Surrogate-model predictions

| Formula | Functional | Work of separation [J/m²] |
|---|---|---|
| chalcopyrite-type CuPN<sub>2</sub>(101)/orthorhombic GaO<sub>2</sub>H(100) stack | surrogate r²SCAN+rVV10 | 0.72 |